Learned estimates of DFT results for real and hypothetical materials (not first-principles results).

Compound; Space group; System; Functional; Remark; Result
MgTe0.5625S0.4375/Ga0.125In0.875As heterostructure (substrate: GaAs(110)); -; -; ML-HSE06 + SOC; this method failed a lab check; valence band offset of MgS0.4375Te0.5625 with respect to In0.875Ga0.125As -0.93 eV
tetragonal BaHfN2 (001)/wolframite NiWO4 (010); -; -; ML-r2SCAN+rVV10; this method failed a lab check; work of separation 0.99 J m⁻²
vanadium platinum oxide (V2PtO6); P42/mnm; at 300 K; ML-r2SCAN+U; -; lattice thermal conductivity without isotope scattering 11.0 W m-1 K-1
intermetallic Mg2In3Bi4; C2/m; -; ML-r2SCAN+rVV10; -; ħω_p 4.10 eV
amorphous Se-Ge-Si-Te-Sb (30 at.% Ge, 18 at.% Si, 13 at.% Te and 6 at.% Sb, balance Se); -; -; ML-r2SCAN+D3; a learned potential made the glass; energy of formation -0.07 eV atom⁻¹
manganese niobium oxide (Mn2Nb2O7); Imma; -; ML-G0W0 with spin-orbit coupling; -; predicted electronic band gap 2.21 eV
Cd2GeZrAs2P2; P1; -; ML-HSE06; -; predicted electronic band gap 0.79 eV
intermetallic ZrTa9Zn2; P4/mmm; -; ML-r²SCAN; -; ħω_p 3.98 eV